Surrogate-model predictions

According to ML-r2SCAN+rVV10, P4/mmm FeNi(001) on R-3m boron(01-12) (remark: this method failed a lab check: work of separation) has a work of separation per unit area of 4.22 J/m².

At the ML-r2SCAN+rVV10 level, I4/mmm NbGa3(101) on I4/mcm Mo5Ge3(110) shows a work of separation per unit area of 3.58 J/m².

At the ML-r2SCAN+rVV10 level, I4/mmm Sr4As2O(001) on P-3m1 samarium oxysulfide (0001) shows a work of separation per unit area of 0.6 J/m².

According to ML-r2SCAN+rVV10, Pm-3n V3Sn(111) on R-3m sodium yttrium sulfide (0001) (remark: this method failed a lab check: work of separation) has a work of separation per unit area of 1.08 J/m².

According to ML-r2SCAN+rVV10, R-3m boron(11-20) on P-3m1 magnesium iodide (0001) has a work of separation per unit area of 0.19 J/m².

According to ML-r2SCAN+rVV10, Pnnm copper diselenide (001) on P42/nmc zirconia(101) (remark: this method failed a lab check: work of separation) has a work of separation per unit area of 0.67 J/m².

At the ML-r2SCAN+rVV10 level, Fm-3m Cu(100) on Fd-3m LaNi2(100) shows a work of separation per unit area of 3.29 J/m².

According to ML-r2SCAN+rVV10, Cmcm scandium monogermanide (001) on Pm-3m SrMg(111) has a work of separation per unit area of 1.62 J/m².

At the ML-r2SCAN+rVV10 level, Fd-3m LuIr2(100) on F-43m GaAs(100) (remark: this method failed a lab check: work of separation) shows a work of separation per unit area of 2.78 J/m².

At the ML-r2SCAN+rVV10 level, R-3m diyttrium carbide (0001) on P212121 ZnO2H2(010) (remark: this method failed a lab check: work of separation) shows a work of separation per unit area of 2.37 J/m².

According to ML-r2SCAN+rVV10, I41/amd Mo2N(001) on Cmmm BiTi8O7(010) has a work of separation per unit area of 2.92 J/m².

According to ML-r2SCAN+rVV10, Imma BaAg2(011) on Im-3m Mo(110) has a work of separation per unit area of 1.89 J/m².

At the ML-r2SCAN+rVV10 level, Fm-3m neodymium monoselenide (100) on P42/mnm dititanium nitride (110) shows a work of separation per unit area of 2.09 J/m².

At the ML-r2SCAN+rVV10 level, Fd-3m LaMg2(111) on P63/mmc magnesium(10-10) shows a work of separation per unit area of 1.74 J/m².

At the ML-r2SCAN+rVV10 level, an aluminum(001)/lithium carbonate (001) (zabuyelite type) stack (remark: this method failed a lab check: a work of adhesion's change between two substrates) shows an interface separation energy of 0.31 J/m².

At the ML-r2SCAN+rVV10 level, Fd-3m LaPt2(110) on Pnma SRO(100) shows a work of separation per unit area of 3.72 J/m².

At the ML-r2SCAN+rVV10 level, I41/amd dimolybdenum nitride (001) on Pnnm nickel diantimonide (101) shows a work of separation per unit area of 1.89 J/m².

At the ML-r2SCAN+rVV10 level, P63/mmc Ti2AlN(0001) on Fm-3m copper(110) shows a work of separation per unit area of 4.3 J/m².

At the ML-r2SCAN+rVV10 level, I4/mmm protactinium(110) on P42/ncm gold(I) bromide (001) (remark: this method failed a lab check: work of separation) shows a work of separation per unit area of 2.84 J/m².

According to ML-r2SCAN+rVV10, Fm-3m PmPo(100) on Fm-3m CdO(100) (remark: this method failed a lab check: work of separation) has a work of separation per unit area of 1.53 J/m².

According to ML-r2SCAN+rVV10, Pm-3m HoHg(100) on Im-3m niobium(110) has a work of separation per unit area of 3.04 J/m².

According to ML-r2SCAN+rVV10, a ruthenium aluminide (110)/vanadium disilicide (11−21) (C40 type) stack (remark: this method has passed no lab check, and failed one on pairs that react) has an interface separation energy of 4 J/m².

According to ML-r2SCAN+rVV10, P-62m tantalum nitride (10-11) on Fm-3m hafnium carbide (100) has a work of separation per unit area of 2.18 J/m².

At the ML-r2SCAN+rVV10 level, Pm-3m RuAl(110) on C2/m Pt3Si(110) shows a work of separation per unit area of 4.06 J/m².